Estimates, from a fitted model

For each compound: ML-estimated room-temperature thermal conductivity [W m⁻¹ K⁻¹]; ML-estimated highest zone-centre phonon frequency [cm⁻¹]; ML-estimated compression modulus [GPa]; ML-estimated α_L [10⁻⁶ K⁻¹]
B₂Er₂Ge₂O₁₃Y₂, 2.96, 1124, 161, 6.4
YBrO4, 2.20, 800, 70, 23.4